Neural-network predictions (not calculations):

- Ba2Be3InGa4 (P-4m2): ML-DFT-r2SCAN elastic tensor component C12 19 GPa
- calcium ruthenium silicide (CaRu3Si2) (Imma, orthorhombic): ML-DFT-r2SCAN elastic tensor component C12 116 GPa
- Bi2V2O7 (Fd-3m): ML-r²SCAN+U elastic tensor component C12 129 GPa
- TbNiN4 (I4/mmm): ML-DFT-r2SCAN elastic tensor component C12 68 GPa
- cobalt indium nitride (CoIn3N4) (P-3c1, trigonal): ML-DFT-r2SCAN elastic tensor component C12 120 GPa
- platinum copper boride (Pt2CuB2) (I4/mmm, tetragonal): ML-DFT-r2SCAN elastic tensor component C12 164 GPa
- Hf2Co3Ru3 (Pmmm): ML-DFT-r2SCAN elastic tensor component C12 159 GPa
- BaAg2GeSeS3 (P1): ML-r²SCAN+rVV10 elastic tensor component C12 35 GPa
- palladium lanthanum selenide (PdLa2Se4) (Fd-3m, cubic): ML-DFT-r2SCAN elastic tensor component C12 56 GPa
- hafnium aluminum nitride (Hf2AlN) (P63/mmc, hexagonal): ML-DFT-r2SCAN elastic tensor component C12 78 GPa
- bismuth gold selenide (Bi3Au2Se) (P-3m1, trigonal): ML-r²SCAN+rVV10 elastic tensor component C12 56 GPa
- Bi17Ni3Pt33 intermetallic (P1, triclinic): ML-r²SCAN+U elastic tensor component C12 122 GPa